Machine-learning estimates for real and hypothetical materials (not simulated directly).

We ran ML-r²SCAN on Ba2Sr8Ga (C2/m) and found that its mean acoustic wave velocity is 1.67 km/s.
When VSn15RuAu (Pm-3m) is calculated with ML-r²SCAN, the mean acoustic wave velocity is 2.11 km/s.
We ran ML-r²SCAN on RaBiO3 (I4/m) and found that its mean acoustic wave velocity is 2.56 km/s.
We ran ML-r²SCAN on Y2TcRh5B2 (I4/mmm) and found that its mean acoustic wave velocity is 3.38 km/s.
When hexagonal CoSb2Ti3Zr3 (#189) is calculated with ML-r²SCAN, the mean acoustic wave velocity is 3.54 km/s.
When triclinic ordered Ba0.5Sr0.5Ge (#1) is calculated with ML-r²SCAN, the mean acoustic wave velocity is 2.36 km/s.
When monoclinic Ge2MnO6Sn (#15) is calculated with ML-r2SCAN+U, the mean acoustic wave velocity is 3.26 km/s.
We ran ML-r²SCAN on orthorhombic NdPd2Si (#62) and found that its mean acoustic wave velocity is 2.47 km/s.
We ran ML-r2SCAN+U on orthorhombic GaMn2O5Sb (#55) and found that its mean acoustic wave velocity is 3.20 km/s.
We ran ML-r²SCAN on hexagonal PPdTa2 (#194) and found that its mean acoustic wave velocity is 2.74 km/s.
We ran ML-r²SCAN on La8PdAl2 (C2/m) and found that its mean acoustic wave velocity is 1.75 km/s.
When tetragonal Ba5P2Pt8Sc5 (#99) is calculated with ML-r²SCAN, the mean acoustic wave velocity is 1.88 km/s.